* MgZn3Se4 (space group I-42m): ML-r2SCAN meta-GGA energy separation between the two highest valence bands 0.000 eV
* Hf20Mn8Nb2Mo3Pt3 (space group P31m): ML-r2SCAN meta-GGA solar-weighted absorptance of an optically thick sample 40.9 %
* ZnCu27Ge3Ru3C (space group P-4m2): ML-r2SCAN meta-GGA maximum spin moment within an atomic sphere 0.57 μ_B
* Ni2MoMn (space group Fm-3m): ML-r2SCAN meta-GGA electrical resistivity times electron MFP 10.9 ×10⁻¹⁶ Ω m²
* Mn3Ga2Si3O12 (space group Ia-3d): ML-HSE06 hybrid DFT ferromagnetic stabilization energy relative to the lowest competing magnetic order -3 meV per magnetic atom
* Ba3Sr11Al31Ga (space group R3m): ML-r2SCAN meta-GGA incompressibility K 48 GPa
* Zn3Al2Sn4 (space group C2/m): ML-r2SCAN meta-GGA incompressibility K 55 GPa
* SmPtIn4 (space group I-42d): ML-r2SCAN meta-GGA lowest free-carrier plasma energy 2.97 eV
* cubic Mg2Sn(111)/rhombohedral Al2O3(01-12) junction, coincidence cell 3: ML-r²SCAN+rVV10 with HSE06 band edges conduction band discontinuity ΔE_c (positive if higher in the film) -2.83 eV
* EuGa (space group P4/mmm): ML-r2SCAN meta-GGA R at λ = 633 nm 54.9 %
* Co3CuSc4 (space group P4/mmm): ML-r2SCAN meta-GGA interband part of Im ε(ω) at a photon energy of 2 eV 14.1
* La2Rh4MgSb3 (space group P-4m2): ML-r2SCAN meta-GGA electronic density of states at the Fermi level N(E_F) 0.530 per eV per atom